# Output of a DFT surrogate for real and hypothetical materials (not calculations)

* cubic magnesium peroxide: ML-DFT-r2SCAN ion-clamped dielectric constant 2.86
* W₂NdRbO₈ (space group I-4): ML-DFT-r2SCAN r2SCAN electronic dielectric constant 3.60